Estimated by a model fitted to DFT

Within ML-r2SCAN+rVV10, MoP (10-10) grown on Pr2O2S (01-11) (remark: this method failed a lab check: work of separation) is found to have a work of separation (WoS) of 0.9 J/m2. Within ML-r2SCAN+rVV10, PtAs2 (100) grown on tetragonal GeO2 (110) is found to have a work of separation (WoS) of 1.1 J/m2. Nb (110) grown on DyH2 (111) was studied in ML-r2SCAN+rVV10, where its work of separation (WoS) equals 2.3 J/m2. Within ML-r2SCAN+rVV10, Cu (111) grown on Ta3S2 (010) is found to have a work of separation (WoS) of 1.1 J/m2. NbAs (103) grown on LaSeF (10-10) was studied in ML-r2SCAN+rVV10 (remark: this method failed a lab check: work of separation), where its work of separation (WoS) equals 0.6 J/m2. Within ML-r2SCAN+rVV10, GaAs (110) grown on LaCuOS (102) is found to have a work of separation (WoS) of 0.8 J/m2. Within ML-r2SCAN+rVV10, F-43m GaSb(110) on I-42d AgAlTe2(101) is found to have a work of separation (WoS) of 0.6 J/m2. RuB2 (001) grown on Cu2ZnGeSe4 (101) was studied in ML-r2SCAN+rVV10 (remark: this method failed a lab check: work of separation), where its work of separation (WoS) equals 2 J/m2. R-3m MoB2(01-12) on Fm-3m Ir(100) was studied in ML-r2SCAN+rVV10, where its work of separation (WoS) equals 5 J/m2. ZrS (001) grown on Sr2Nb5O9 (001) was studied in ML-r2SCAN+rVV10, where its work of separation (WoS) equals 0.9 J/m2. Within ML-r2SCAN+rVV10, LiF (100) grown on KPrS2 (10-14) is found to have a work of separation (WoS) of 0.4 J/m2. InBi (001) grown on NiTe2 (0001) was studied in ML-r2SCAN+rVV10, where its work of separation (WoS) equals 0.4 J/m2. TaS2 (0001) grown on Ho (0001) was studied in ML-r2SCAN+rVV10, where its work of separation (WoS) equals 3.1 J/m2. Mn2Au (001) grown on Fe3Al (100) was studied in ML-r2SCAN+rVV10, where its work of separation (WoS) equals 4.1 J/m2. Within ML-r2SCAN+rVV10, HfB2 (0001) grown on Nb4N5 (100) is found to have a work of separation (WoS) of 4.3 J/m2. Within ML-r2SCAN+rVV10, VRh3 (100) grown on SrNbO3 (101) is found to have a work of separation (WoS) of 2.8 J/m2. Within ML-r2SCAN+rVV10, Pm-3m Pd3Sn(111) on P63mc MoN(11-20) is found to have a work of separation (WoS) of 2.8 J/m2. Ir3Ge7 (110) grown on SrNb4O6 (001) was studied in ML-r2SCAN+rVV10, where its work of separation (WoS) equals 1.4 J/m2. MgI2 (01-11) grown on SrZn2P2 (10-11) was studied in ML-r2SCAN+rVV10, where its work of separation (WoS) equals 0.5 J/m2. TiAl (110) grown on Pb (111) was studied in ML-r2SCAN+rVV10, where its work of separation (WoS) equals 1.7 J/m2. Cd (0001) bonded to LaGaO3 (120) was studied in ML-r2SCAN+rVV10 (remark: this method failed a lab check: a work of adhesion's change between two substrates), where its interfacial cleavage energy equals 0.6 J/m2. Within ML-r2SCAN+rVV10, Ir (001) bonded to MoO2 (010) (remark: this method has passed no lab check, and failed one on pairs that react) is found to have an interfacial cleavage energy of 2.4 J/m2. CaH2 (001) grown on Bi2O2Se (101) was studied in ML-r2SCAN+rVV10, where its work of separation (WoS) equals 0.6 J/m2. PtSn2 (110) grown on Sc2Se3 (001) was studied in ML-r2SCAN+rVV10 (remark: this method failed a lab check: work of separation), where its work of separation (WoS) equals 0.6 J/m2.